# Estimates from a network trained on simulations for materials that may not exist (not simulated directly)

formula & space group & system & theory & result \\
\hline
(101)-oriented monoclinic Y$_7$H$_2$O$_7$F$_5$ surface & C2/m, no. 12 & from the bulk band edges & ML-r2SCAN meta-GGA & E$_{vac}$ − E$_{VBM}$ 5.77 eV \\
MgZn2Cu2SiTe5S & P-1 & - & ML-r2SCAN meta-GGA & shear modulus 22.3 GPa \\